## LiHg₂GaS₄ (I4̄2m, tetragonal), (001) face
ML-r2SCAN+rVV10 results
IP: 6.1 eV

## glassy indium zinc germanium tin oxide (Zn/(In+Zn+Ge+Sn) = 0.36, Ge/(In+Zn+Ge+Sn) = 0.08, Sn/(In+Zn+Ge+Sn) = 0.08)
ML-r2SCAN+rVV10 results
remark: a learned potential made the glass
density: 6.3 g/cm^3